Surrogate-model predictions

Calculations on the (Al_La + Mn_La) complex in hexagonal lanthanum oxide [P-3m1] with estimated HSE06 yield a binding energy of the complex for Al_La⁺ + Mn_La⁺ -> (Al_La–Mn_La)²⁺ (isolated defects minus complex) of 0.38 eV. Calculations on the (Al_Ge + La_Ge) complex in Ge (germanium) with surrogate HSE06 yield a binding energy of the complex for Fermi level in the middle of the gap (isolated defects minus complex) of 0.32 eV.